Values estimated by a neural network for possibly hypothetical materials (not first-principles results)

Calculations on Co6Pd4Ta2W in #156 with ML-r²SCAN yield an unscreened plasma energy (minimum over polarisation directions) of 1.71 eV.

Calculations on Hf2MnSi2 in #127 with ML-r²SCAN yield an unscreened plasma energy (minimum over polarisation directions) of 2.80 eV.

Calculations on YAu2Ge2 in P4/nmm with ML-r²SCAN yield an unscreened plasma energy (minimum over polarisation directions) of 3.65 eV.

With ML-r²SCAN, we obtain for BiO4Pb7Te4 in #71 an unscreened plasma energy (minimum over polarisation directions) of 0.79 eV.

Calculations on Cu7Rh in #225 with ML-r²SCAN yield an unscreened plasma energy (minimum over polarisation directions) of 4.84 eV.

With ML-r²SCAN, we obtain for AuCaZn4 in #63 an unscreened plasma energy (minimum over polarisation directions) of 5.05 eV.

With ML-r²SCAN, we obtain for Ba2InCu2Ag2 in P1 an unscreened plasma energy (minimum over polarisation directions) of 2.16 eV.

Calculations on MoNbTaV in #44 with ML-r²SCAN yield an unscreened plasma energy (minimum over polarisation directions) of 4.89 eV.